Machine-learning estimates, not calculations

Pnma IrSi(101) deposited on Fd3̄m ScNi₂(111) was studied in ML-estimated r2SCAN+rVV10, where its work of separation equals 4.03 J/m². Within ML-estimated r2SCAN+rVV10, the Ce(001)/MgWO₄(010) (wolframite structure) interface (remark: this method failed a lab check: a work of adhesion's change between two substrates) is found to have a work of separation of 1.97 J/m².